A fitted model's guesses for possibly hypothetical materials

With ML-r²SCAN+rVV10, we obtain for bilayer YTe$_3$ (remark: this method failed a lab check) an ideal work of separation of 0.380 J m⁻². Calculations on the AlN/Cd$_x$Zn$_{1-x}$O (x = 0.125) interface, coherently strained to (10$\bar{1}$0)-oriented Mg$_{0.125}$Zn$_{0.875}$O with ML-HSE06 + SOC (remark: this method failed a lab check) yield a valence-band edge of AlN above that of Cd$_{0.125}$Zn$_{0.875}$O of -0.55 eV.